These calculated values have been blurred a little, so none is exact.

Using approximate r2SCAN (VASP), we find that the grain boundary segregation energy per defect for a Σ5(310) GB in Co with interstitial C at site 1 is -0.8 eV.
The grain boundary segregation energy per defect obtained with approximate DFT (r2SCAN) for the W Σ9(114) GB with Si and C interstitials at sites 1 and 3, respectively is -1.67 eV.
The approximate r2SCAN (Ansatz, relaxing) data give the grain boundary segregation energy per defect for the Σ3(111) Cu grain boundary with two vacancies (large-volume site and compressed site, 4-fold supercell) as 0.17 eV.
The approximate DFT (r2SCAN) number for the grain boundary segregation energy per defect of a 2-fold supercell of the Σ = 13 (510) CSL boundary in tungsten with S inserted in interstitial void 1 is about -3.91 eV.
